1. Ca2WMoO6 (No. 14): ML-HSE06 hybrid DFT predicted band gap 1.1 eV
2. Ga3InP4 (P-43m), Mg on In's site, in the growth that favours it most: ML-r2SCAN with HSE06 band edges (remark: further charges may be stable) formation energy with Fermi level in mid gap 0.2 eV
3. GaAs0.125Sb0.875/Ge on InAs(001): ML-HSE06 + spin-orbit coupling (remark: this method failed a lab check) electron barrier from the first layer into the second -0.6 eV
4. monolayer SnS2 on Hf(0001): ML-r2SCAN+rVV10 with HSE06 band edges (remark: this method failed a lab check) electron barrier 1.1 eV
5. Zn2NiHfO6 (No. 14): ML-r2SCAN meta-GGA predicted band gap 1.2 eV
6. Sc2Te5GeB2 (No. 127): ML-r2SCAN meta-GGA plasma frequency 2.2 eV
7. Sr0.5Pb0.5TiO3/Ba0.5Ca0.5Sn0.75Ti0.25O3 heterojunction, (001) orientation, at the in-plane lattice constant of KTa0.25Sb0.75O3: an ML model of a dielectric-dependent hybrid + spin-orbit coupling (remark: this method failed a lab check) electron barrier from the first layer into the second 1.0 eV
8. Zn3BeSe4 (No. 215), F replacing Se, growth conditions most conducive to defect formation: ML-r2SCAN+rVV10 with HSE06 band edges (remark: further charges may be stable) formation energy with Fermi level in mid gap 2.3 eV
9. TiMoC2 (No. 166): ML-r2SCAN meta-GGA plasma frequency 5.2 eV
10. melt-quenched amorphous 77Al2O3·23ZnO: ML-r2SCAN meta-GGA (remark: a learned potential made the glass) static dielectric constant 9
11. ZnGaAlO4 (No. 15), vanadium replacing Zn: an ML model of the study of a defect (r2SCAN, against HSE06's band edges) (remark: further charges may be stable) defect's formation energy in mid-gap, under the growth that favours it -0.3 eV
12. V (Im-3m), dilute Po solute: ML-r2SCAN meta-GGA heat of solution from its element 0.8 eV
13. amorphous Y38Zr37Nb25 oxide: ML-r2SCAN+rVV10 (remark: a learned potential made the glass) density 5.3 g/cm³
14. La dissolved in Pt at 750 K: ML-r2SCAN meta-GGA free energy of segregation to grain boundaries -1.4 eV
15. IrPd2Pt3 (C2/m), (110) surface: ML-r2SCAN meta-GGA work function 5.2 eV
16. amorphous Hf49Ti22Ge20Zr9 oxide: ML-r2SCAN with HSE06's shift (remark: a learned potential made the glass; this method failed a lab check) predicted Tauc gap 4.4 eV